According to ML-HSE06, tetragonal Ba2Co4Sn2BTe9 (No. 121) has a predicted band gap with spin-orbit coupling of 0.5 eV.

According to ML-r2SCAN, monoclinic Mg2Ag3Ga2 (No. 12) has a predicted band gap with spin-orbit coupling of 0.0 eV.

At the ML-r2SCAN level, tetragonal MoRh2Cu (No. 123) shows a predicted band gap with spin-orbit coupling of 0.0 eV.

At the ML-HSE06 level, triclinic CsTl7Fe8Br24 (No. 2) shows a predicted band gap with spin-orbit coupling of 2.7 eV.

At the ML-HSE06 level, orthorhombic BeSi2Sb2 (No. 69) shows a predicted band gap with spin-orbit coupling of 0.3 eV.

At the ML-r2SCAN level, monoclinic Y2Pd4Ga3 (No. 12) shows a predicted band gap with spin-orbit coupling of 0.0 eV.

According to ML-r²SCAN+rVV10, tetragonal Rb2TiI2Br4 (No. 139) has a predicted band gap with spin-orbit coupling of 1.2 eV.

According to ML-HSE06+D3, tetragonal Cs11SbTe4 (No. 87) has a predicted band gap with spin-orbit coupling of 1.3 eV.